Datasheet — Hf0.92Zr0.08S2 (space group Pa-3, no. 205)
ML-estimated band gap ........ 1.74 electron volts
Datasheet — SnS0.26Se1.74
ML-estimated band gap ........ 1.43 electron volts
Datasheet — MnTe1.41Se0.59
ML-estimated band gap ........ 0.37 electron volts
Datasheet — NbAg3Se4
ML-estimated band gap ........ 1.98 electron volts
Datasheet — GaAs3H6O6 (space group R-3)
ML-estimated band gap ........ 4.40 electron volts
Datasheet — Na2.9Rb0.1MoClS4
ML-estimated band gap ........ 2.77 electron volts
Datasheet — SrCuSO
ML-estimated band gap ........ 1.57 electron volts
Datasheet — Cs2BiAgBr5.35I0.65 (space group Fm-3m)
ML-estimated band gap ........ 2.42 electron volts
Datasheet — Ge0.335Ir0.335O2
ML-estimated band gap ........ 2.08 electron volts
Datasheet — Li0.01Na0.99ErS2 (space group R-3m, no. 166)
ML-estimated band gap ........ 3.72 electron volts
Datasheet — Ba2GdAlTe5 (space group Cmc2_1, no. 36)
ML-estimated band gap ........ 1.59 electron volts
Datasheet — LiCl0.2Br0.8O2 (space group P4_2/ncm, no. 138)
ML-estimated band gap ........ 4.82 electron volts
Datasheet — K2TlSb5P2S13
ML-estimated band gap ........ 1.81 electron volts
Datasheet — Cu0.32Bi2Se2.85S0.15 (space group R-3m)
ML-estimated band gap ........ 0.66 electron volts
Datasheet — AgSm5S8
ML-estimated band gap ........ 1.34 electron volts
Datasheet — ZnGaAlO4
ML-estimated band gap ........ 5.24 electron volts